Rough figures, taken from calculations and perturbed at random

rutile SnO2 in P42/mnm, Al_Sn substitution next to substitutional aluminum on the tin sublattice; approximate HSE06; reaction energy gain for Al_Sn(-1) + Al_Sn(0) → Al_Sn–Al_Sn(-1): -0.05 eV
crystalline InGaZnO4, with Ga and Zn ordered in rows, nearest-neighbour configuration of the W_In substitutional defect and an interstitial O atom; approximate HSE06 (remark: the host may rearrange around W_In–O_i(0)); complex binding energy for total charge 0: 1.98 eV
monoclinic HfO2 in P21/c, Al_Hf substitution next to substitutional calcium on the hafnium sublattice; approximate HSE06; binding energy when E_F lies at mid-gap: -0.2 eV
wurtzite GaN, Sn on Ga's site next to interstitial F; approximate HSE06 (remark: F_i can rearrange into a lower defect); binding energy (Fermi level at mid-gap): 0.83 eV
Hf0.5Zr0.5O2 in hafnia's polar orthorhombic form, with Hf and Zr in alternate (001) planes, complex of substitutional F on the O sublattice and N in place of one O atom; approximate HSE06; complex binding energy, F_O(0) + N_O(-1) → F_O–N_O(-1): -0.21 eV
β-Ga2O3 in C2/m, C at a site normally held by O paired with the Si_Ga substitutional defect at nearest-neighbour distance; approximate HSE06 (remark: C_O–Si_Ga(+5) may not be converged); complex binding energy for total charge +5: -0.84 eV
bixbyite In2O3, interstitial F in the first coordination shell of the F interstitial; approximate HSE06 (remark: F_i–F_i(0) can rearrange into a lower defect; F_i–F_i can rearrange into a lower defect; F_i can rearrange into a lower defect); neutral binding energy: -0.32 eV
4H-silicon carbide, defect pair of substitutional vanadium on the silicon site and substitutional phosphorus on the silicon site; approximate HSE; association energy (positive means attraction) for (P(Si)-vanadium(Si))⁰ formed from P(Si)⁺¹ + vanadium(Si)⁻¹: 0.67 eV
diamond cubic Si, complex of Bi replacing a Si atom and a Zn atom occupying a Si site; approximate HSE06; binding energy when E_F lies at the conduction band's bottom: 1.47 eV
alpha-quartz SiO2 in P3221, complex of magnesium at a silicon site and phosphorus in place of one silicon atom; approximate HSE06 (remark: the host may rearrange around Mg_Si–P_Si(+1); the host may rearrange around Mg_Si(0)); energy released by the reaction Mg_Si(0) + P_Si(+1) → Mg_Si–P_Si(+1): 0.91 eV
wurtzite AlN, Be_Al substitutional defect immediately neighbouring the Li-on-Al substitution; approximate HSE06; stabilization energy of the pair in Be_Al(-1) + Li_Al(0) → Be_Al–Li_Al(-1): 0.25 eV
bulk hexagonal BN, Si on B's site next to a vacancy of N; approximate HSE06 (remark: Si_B–v_N(0) has rearranged away from the named sites); binding energy when E_F lies at mid-gap: 3 eV